Approximate values from a learned model for possibly hypothetical materials (not simulated directly).

According to ML-r2SCAN+U+rVV10, the (001) surface of CuGeO3 (C2/m) has an IP of 7.3 eV. At the ML-r²SCAN level, monoclinic Zn9Ag2Ge2Rh8 (No. 12) shows a heat of formation of -0.4 eV/atom. At the ML-r2SCAN with HSE06 band edges level, In on La's site in SrLa2In2O7 (P42/mnm) (in the growth that favours it most) (remark: further charges may be stable) shows a midgap formation energy of 0.9 eV. At the ML-r²SCAN level, non-crystalline FeCrB (atomic ratio Fe:Cr:B = 70:12:18) (remark: a learned potential made the glass) shows an energy of formation from the elements of 0.1 eV/atom.